Crystal; Symmetry; Theory; Estimated bandgap energy [eV]
monoclinic Au₆Cu₂Zn; C2/m; ML-DFT-r2SCAN; 0.00